Estimates for ideal, clean interfaces

P42/mnm MoO2(101) on R-3c TeO3(0001) by ML-estimated r²SCAN+rVV10 (remark: this method failed a lab check: work of separation) → ideal work of separation 3.71 J m-2
P21/c Co2Al9(001) on I-42d CuAlS2(110) by ML-estimated r²SCAN+rVV10 (remark: this method failed a lab check: work of separation) → ideal work of separation 1.21 J m-2
Zr(0001) on Ti2N(110) (anti-rutile structure) by ML-estimated r²SCAN+rVV10 (remark: this method has passed no lab check, and failed one on pairs that react) → ideal work of separation 3.52 J m-2
R3m BaTiO3(11-20)/I-42d CuAlSe2(103) by ML-estimated r²SCAN+rVV10 → ideal work of separation 0.72 J m-2
Cmcm Ta3N5(001)/Pm-3m LaAlO3(110) by ML-estimated r²SCAN+rVV10 → ideal work of separation 1.81 J m-2
I4/mmm Gd2BiO2(101)/P6_3mc AlN(11-20) by ML-estimated r²SCAN+rVV10 (remark: this method failed a lab check: work of separation) → ideal work of separation 1.68 J m-2
P6_3mc BeO(11-20)/F-43m CdSe(110) by ML-estimated r²SCAN+rVV10 → ideal work of separation 0.23 J m-2
Fd-3m HfW2(111)/Im-3m Nb(111) by ML-estimated r²SCAN+rVV10 → ideal work of separation 5.55 J m-2
P4_2/mnm GeO2(110)/F-43m NbRuSb(110) by ML-estimated r²SCAN+rVV10 → ideal work of separation 1.93 J m-2
I4_1/amd Sn(110)/Pm-3m Mg3NF3(100) by ML-estimated r²SCAN+rVV10 (remark: this method failed a lab check: work of separation) → ideal work of separation 0.52 J m-2
Ce(001)/sinoite-structured Si2N2O(010) interface by ML-estimated r²SCAN+rVV10 (remark: this method failed its lab check) → ideal work of separation 2.68 J m-2
Cmcm FeAl6(100)/P4/mmm CoPt(100) by ML-estimated r²SCAN+rVV10 → ideal work of separation 4.36 J m-2